Learned estimates of DFT results for possibly hypothetical materials:

* HfPdPo (Cmcm): ML-DFT (r2SCAN) E_coh 4.78 eV/atom
* TmAl3Co2Ni2B3 (Cmm2): ML-DFT (r2SCAN) stiffness matrix element C11 343 GPa
* LaMnZn2Ir2 (P321): ML-DFT (r2SCAN) D(EF) with spin-orbit interaction 0.468 per eV per atom
* AcLa₇H₁₄C₂ (Pnma): ML-DFT (r2SCAN) ρ_calc 5.61 g cm⁻³
* Zr₄As₃Bi (P-3m1): ML-DFT (r2SCAN) stiffness matrix element C11 177 GPa
* VRhSb (Pnma): ML-DFT (r2SCAN) small-sphere absorption in water over the 700–1350 nm range 3.31 μm²/μm³
* BaRhTe₂Si (I4mm): ML-DFT (r2SCAN) smallest principal plasma frequency 2.18 eV
* CaLaSi₂ (Amm2): ML-DFT (r2SCAN) TD 373 K
* UHIBr (R3m): ML-r2SCAN+rVV10 VB1–VB2 splitting 0.007 eV
* Ba₄CaPdSi₈Ga₄O₂₈ (Fmm2): ML-PBE0 predicted Eg^dir 5.04 eV
* LiCu₃P₃O₈F₆ (P-1): ML-DFT (r2SCAN) ∂Eg/∂p -11 meV/GPa
* MnHf15N8 (Imm2): ML-DFT (r2SCAN) V/N 14.9 Å3/atom